Estimates, from a fitted model

# ML-estimated lattice thermal conductivity [W m⁻¹ K⁻¹]
Ba₀.₉Ge₀.₁S | 1.5
SmGa2Sb2 | 3.3
EuPO | 3.6
Cu₀.₉₂GaZn₀.₀₈Se₂ (copper gallium zinc selenide) | 4.8
intermetallic CdNiZn₆ | 1.6
Fe₄.₉Ni₄.₁S₈ (iron nickel sulfide) | 7.6
ZrCo0.95Ir0.05Sb (F-43m) | 12
Hg4NaP3 | 0.76
Ca5Si2Sb6 (Pbam) | 1.5
TaAl₂Ge (tantalum aluminum germanide) | 6.0
intermetallic SrMg₂Sn₂ | 3.0
GeBiO₃ (R3̄, no. 148) | 2.4